Estimates, from a fitted model

# ML-estimated band gap [electronvolts]; ML-estimated static dielectric constant ε_s; ML-estimated volume per atom [Å³]; ML-estimated thermal conductivity [W/m·K]
As₃Bi(PbO₄)₃ | 3.35, 32.7, 14.93, 1.1
In₀.₆Al₀.₄N | 2.38, 10.7, 13.14, 20
Ba₃Er₂(SbSe₄)₄ | 1.28, 18.8, 28.5, 0.51
Li₀.₈₁Zn₀.₁Ge₁.₉Ga₀.₁₉N₃ | 3.63, 9.3, 11.46, 15
Ca₃Ti₂Si₂.₉₄Ge₀.₀₆O₁₂ | 1.71, 13.5, 11.08, 4.0
K3GdAs1.92P0.08S8 | 2.30, 9.6, 27.4, 1.0
BaSrAl₄Te₈ | 2.23, 11.3, 33.4, 0.73
Al₀.₉₉Mg₀.₀₁As₀.₉₉Te₀.₀₁ | 2.23, 10.3, 22.8, 36
Y₃FeO₆ | 2.93, 14.1, 13.30, 5.2
In₀.₃₄Al₀.₆₆Sb | 1.35, 13.4, 30.5, 7.2
LiAl₅BaO₉ | 6.34, 9.7, 12.47, 2.7
ErCuW₁.₉Mo₀.₁O₈ | 2.04, 17.0, 12.27, 2.0
Cr₃Bi(PbO₄)₃ | 1.93, 32.5, 15.11, 1.1
Cs2NaTbCl6 (Fm-3m) | 6.85, 7.5, 31.1, 0.75
Lu₀.₄₈Tb₀.₅₂VO₄ | 3.56, 11.0, 13.28, 6.6
ErAgS₁.₉O₀.₁ | 2.41, 15.3, 21.4, 0.8
rhombohedral Na₂Ti₀.₉₆Ge₀.₀₄TeO₆ (R3̄, rhombohedral) | 3.25, 23.2, 11.64, 2.9
SrH2SeO5 | 4.98, 7.8, 12.28, 1.4
Sn₀.₉Zr₀.₁O₂ | 4.08, 14.0, 11.89, 32
orthorhombic In₃.₆Cr₀.₄O₃ (Pnnm, orthorhombic) | 1.24, 16.4, 17.24, 3.0
Cd₂GeS₄ | 2.67, 9.6, 23.4, 1.8
Sr₂Ni₀.₇₉Zn₀.₂₁TeO₆ | 3.86, 14.0, 12.37, 2.5
NaYb0.3P0.7S2 (R-3m) | 2.16, 9.7, 22.2, 1.3
orthorhombic K₁.₉₆Ba₀.₀₄GeAs₂ (Ibam, orthorhombic) | 1.32, 11.1, 30.9, 1.4
K₃Lu₂Cl₉ | 6.61, 6.8, 29.0, 1.3
cubic Sr₄Ga₆SO₁₂ (I4̄3m, cubic) | 3.88, 9.2, 16.73, 2.9
cubic SmMg₄Ni₃O₁₂ (Im3̄, cubic) | 1.21, 14.9, 9.88, 4.0
RbNbMoO₆ | 3.23, 24.5, 15.73, 1.5
RbBaNdHgS4 | 2.81, 13.9, 28.0, 0.8
CsTi0.8Zr1.2BiO6 | 3.23, 95, 14.98, 1.1
trigonal NaZnAgS₂ (P3̄m1, trigonal) | 2.37, 12.3, 20.2, 0.9
Li₉AlMo₆O₂₄ | 3.98, 6.8, 13.06, 2.3